formula	space group	system	method	remark	result
a-Ga$_{0.71}$Y$_{0.29}$O$_{1.27}$N$_{0.16}$	-	-	ML-HSE06	a learned potential made the glass	estimated band gap including tail states 3.9 eV
orthorhombic Ca$_4$AlTaO$_8$	#23	neutral tantalum vacancy (V$_{\mathrm{Ta}}$), Ta-rich growth conditions	ML-r²SCAN	-	defect formation enthalpy ΔH$_f$ 15.9 eV
Sr0.5Pb0.5TiO3/KNb0.25Sb0.75O3 on GdScO3(001)	-	-	an ML model of a dielectric-dependent hybrid with spin–orbit coupling	this method failed a lab check	hole barrier from Sr$_{0.5}$Pb$_{0.5}$TiO$_3$ into KNb$_{0.25}$Sb$_{0.75}$O$_3$ 1.5 eV
trigonal Si$_3$N$_4$	#159	arsenic replacing silicon (As$_{\mathrm{Si}}$)	ML-r2SCAN with HSE06 band edges	further charges may be stable	(0/+) defect level above the top of the valence band 3.4 eV
monoclinic FeCoTiO$_5$	#8	-	ML-r2SCAN+U	-	compression modulus 188 GPa
monoclinic Ba$_2$LaBiO$_6$	#12	potassium replacing barium (K$_{\mathrm{Ba}}$), in the growth limit that most favours this defect	ML-r2SCAN with HSE06 band edges	further charges may be stable	E$_{form}$ (E$_F$ at midgap) 0.5 eV
SrSe	Fm-3m	Se migration by the interstitial mechanism, path: the easiest	ML-r2SCAN+rVV10 on a learned potential's paths	-	barrier height for migration 0.2 eV
CuPO3TiH3	P63	F on O's site	ML-HSE06	further charges may be stable	(0/+) defect level above the top of the valence band 1.7 eV